Machine-learning estimates, not calculations

1. sapphire (Al2O3), Fe_Al-O_i complex: ML-hybrid DFT (HSE06) (remark: shallow levels aren't counted) (-/2-) double acceptor level below the conduction band 3.97 eV